Surrogate-model predictions

film of VNi3(112) (I4/mmm) on SrCO3(100) (Pnma) by surrogate r2SCAN+rVV10 (remark: this method failed a lab check: work of separation) => work of separation W_sep 1.01 J/m^2
film of NbN(100) (Fm-3m) on Mo3Te4(10-11) (R-3) by surrogate r2SCAN+rVV10 => work of separation W_sep 1.32 J/m^2